formula; space group; theory; plasma frequency [eV]
CaNiGe2; Cmcm; ML-DFT-r2SCAN; 4.89
Ba5CoPd; C2/c; ML-DFT-r2SCAN; 1.45